{"compound": "Pd3 Zn1", "space_group": "Pmmm", "method": "ML-r2SCAN", "interband part of Im ε(ω) at a photon energy of 3 eV": 10.9}
{"compound": "Ba1 In8 La2 Pd2 Rh1", "space_group": "P-6", "method": "ML-r2SCAN", "interband part of Im ε(ω) at a photon energy of 3 eV": 12.2}
{"compound": "Bi1 Sb4 Sn5", "space_group": "I4/mmm", "method": "ML-r2SCAN", "interband part of Im ε(ω) at a photon energy of 3 eV": 5.80}
{"compound": "Bi1 Ni1 Pd1 Sr1", "space_group": "R3m", "method": "ML-r2SCAN", "interband part of Im ε(ω) at a photon energy of 3 eV": 6.96}
{"compound": "Sr4 Tm3", "space_group": "R-3", "method": "ML-r2SCAN", "interband part of Im ε(ω) at a photon energy of 3 eV": 5.27}
{"compound": "Ir1 Pt1 Ru1 Ta1", "space_group": "Cccm", "method": "ML-r2SCAN", "interband part of Im ε(ω) at a photon energy of 3 eV": 34.3}
{"compound": "Ag7 Ru1 Sc8 Sn3", "space_group": "P4/nmm", "method": "ML-r2SCAN", "interband part of Im ε(ω) at a photon energy of 3 eV": 12.7}
{"compound": "F3 O6 Pb4 Pd2", "space_group": "I4_1/acd", "method": "ML-r2SCAN+U", "interband part of Im ε(ω) at a photon energy of 3 eV": 2.70}
{"compound": "CoNi2Si6", "space_group": "Immm", "method": "ML-r2SCAN", "interband part of Im ε(ω) at a photon energy of 3 eV": 18.1}
{"compound": "Fe7 Mo8 Ni1 P7 Pt1", "space_group": "F-43m", "method": "ML-r2SCAN", "interband part of Im ε(ω) at a photon energy of 3 eV": 20.0}
{"compound": "Ag1 Ca1 Si1", "space_group": "C2/m", "method": "ML-r2SCAN", "interband part of Im ε(ω) at a photon energy of 3 eV": 12.6}
{"compound": "Hf6AlIn", "space_group": "Pm-3", "method": "ML-r2SCAN", "interband part of Im ε(ω) at a photon energy of 3 eV": 12.6}